1. Ba2ZnSb2(011)/lanthanum oxysulfide (0001) heterojunction, fit 3: ML-r2SCAN+rVV10 with HSE06 band edges CBM of Ba2ZnSb2 relative to La2O2S -0.92 eV